ML-r²SCAN+rVV10 gives Si-Nb-Ca-Zr-O glass (cation ratio Si:Nb:Ca:Zr = 40:24:22:14) (remark: a learned potential made the glass) a Young's modulus (Y) of 74 GPa.
ML-HSE06 hybrid DFT gives monoclinic Li4Na3Fr3At2O12(001) surface (No. 11) (from the bulk band edges) an IP of 4.57 eV.